Task: estimate the ML-r²SCAN+rVV10 with HSE06 band edges result for P-3m1 MgBr2 (0001) deposited on Fd-3m Ge (110).
Answer: valence-band edge of the film above that of the substrate -3.35 eV

Task: estimate the ML-r²SCAN+rVV10 with HSE06 band edges result for Fm-3m AgCl (100) deposited on Fm-3m PbTe (100).
Answer: valence-band edge of the film above that of the substrate -0.97 eV

Q: What does ML-r²SCAN+rVV10 with HSE06 band edges give for Fm-3m BaO (100) deposited on P3_221 SiO2 (01-11)?
A: The valence-band edge of the film above that of the substrate is 3.07 eV.

Task: estimate the ML-r²SCAN+rVV10 with HSE06 band edges result for Pm-3m KMgF3(100) on Pm-3m Na3OCl(100).
Answer: valence-band edge of the film above that of the substrate -3.84 eV

Q: What does ML-r²SCAN+rVV10 with HSE06 band edges give for P2_1/m HfSe3 (10-1) deposited on I-42d CuGaS2 (110)?
A: The valence-band edge of the film above that of the substrate is 0.56 eV.

Q: What does ML-r²SCAN+rVV10 with HSE06 band edges give for F-43m AlAs (110) deposited on I4/mmm Er2O2Se (103) (remark: 4f levels left out)?
A: The valence-band edge of the film above that of the substrate is 0.80 eV.

Task: estimate the ML-r²SCAN+rVV10 with HSE06 band edges result for Fm-3m CdF2 (111) deposited on Cmcm Gd3NbO7 (111) (remark: 4f levels left out).
Answer: valence-band edge of the film above that of the substrate -2.45 eV

Q: What does ML-r²SCAN+rVV10 with HSE06 band edges give for R-3m TlBiTe2 (0001) deposited on P2_1/c As2Se3 (010)?
A: The valence-band edge of the film above that of the substrate is 1.27 eV.